Surrogate-model predictions

compound  functional  remark  result
Pnma Co2Si(001) on Imm2 Cu2SnTe3(010)  ML-r²SCAN+rVV10  -  interface separation energy 2.1 J/m²
Sb2Te(0001)/K3P(10-10) interface  ML-r²SCAN+rVV10  this method failed a lab check: work of separation  interface separation energy 0.43 J/m²
NbAu2(11-20)/MoSe2(0001) interface  ML-r²SCAN+rVV10  this method failed a lab check: work of separation  interface separation energy 1.17 J/m²
Sr(111) on V2O5(001) (shcherbinaite structure)  ML-r²SCAN+rVV10  this method failed a lab check: a work of adhesion's change between two substrates  work of interfacial separation per unit area 3.15 J/m²
MgAu(110)/Pd16S7(110) interface  ML-r²SCAN+rVV10  -  interface separation energy 2.46 J/m²
Gd3NbO7(010)/AlGaN2(100) [wurtzite (11-20)] interface  ML-r²SCAN+rVV10  -  interface separation energy 1.53 J/m²
PdSi(101)/Ti3AlC(100) interface  ML-r²SCAN+rVV10  -  interface separation energy 3.11 J/m²
Re(10-10)/Pd(110) interface  ML-r²SCAN+rVV10  -  interface separation energy 4.36 J/m²
NiSi(111)/MgAl2C2(0001) interface  ML-r²SCAN+rVV10  this method failed a lab check: work of separation  interface separation energy 2.49 J/m²
Cmcm ZrSi(001) on P-3m1 Sc2C(0001)  ML-r²SCAN+rVV10  -  interface separation energy 2.4 J/m²
ZrSiS(001)/Fe2B(101) interface  ML-r²SCAN+rVV10  -  interface separation energy 1.32 J/m²
ZrRh3(111)/ZrIr3(111) interface  ML-r²SCAN+rVV10  -  interface separation energy 5.62 J/m²